Estimates, from a fitted model

For each compound: ML-estimated bulk modulus [GPa]; ML-estimated linear thermal expansivity [10⁻⁶/K]; ML-estimated Debye temperature [K]
Ba1 O6 Pb2 Sr1 is 121 11.1 338
WSiO4 is 170 5.2 535
YbS0.01O0.99 is 130 15.2 368
Ba4 Pr1 Sb12 is 35.1 15.6 182
B1 Ni1 V1 is 252 8.6 697
Li15 Pb4 is 24.3 36.5 252
Ta2Ge0.5P0.5C is 254 7.5 413
Fe4 Ga12 Y1 is 104 15.1 365
Sc2Tl3Br9 is 17.4 27.4 131
Ca15 O17 Zr1 is 111 12.7 616
C2 Eu1 Fe2 is 98 11.0 384
Ta4 Te3 [R-3m, #166] is 59 11.2 194
As2 Sn1 [P21/c, #14] is 48.2 14.7 242
Ag3 Ca5 F33 Nb4 is 43.9 16.8 286
Ge2 Mo1 O4 is 43.2 14.0 304
Y2ZnH2Se3 is 54 13.9 275